Estimated by a model fitted to DFT

formula, case, theory, binding energy for N_O[-] + Te_O[0] → (N_O–Te_O)[-] (positive = bound) [eV]
monoclinic hafnium(IV) oxide, N_O-Te_O associate, surrogate hybrid DFT (HSE06), 0.28